melt-quenched amorphous nickel-tungsten-phosphorus (79 at.% Ni, 8 at.% W and 13 at.% P) by ML-r2SCAN (remark: a learned potential made the glass) -> E_form -0.1 eV atom⁻¹